Calculated results with some random noise added

[approximate HSE06] silicon, complex of a vacant Si site and interstitial H: complex binding energy, v_Si(-1) + H_i(+1) → v_Si–H_i(0) = 2.14 eV